Estimated by a model fitted to DFT

ML-predicted DFT-r2SCAN predicts that Ni migration by the interstitial mechanism in SiC [P63mc] (4H, charge +1) has a migration barrier of 1.65 eV.